Q: What does ML-r2SCAN meta-GGA give for Zr6Mn2Au [Immm]?
A: The Poisson coefficient is 0.330.

Task: estimate the ML-r2SCAN meta-GGA result for ScRhSi3 [I4mm].
Answer: imaginary part of the interband dielectric function at 0.75 eV 34.7

Q: What does ML-r2SCAN meta-GGA give for Cu₄Ni₃Ag₂Se₈ [P-42₁m]?
A: The root-mean-square Fermi velocity is 2.62 ×10⁵ m/s.

Q: What does ML-r²SCAN + SOC give for SrErReSeS₂ [Cmcm] (remark: 4f levels left out)?
A: The r²SCAN energy gap with spin-orbit interaction is 0.35 eV.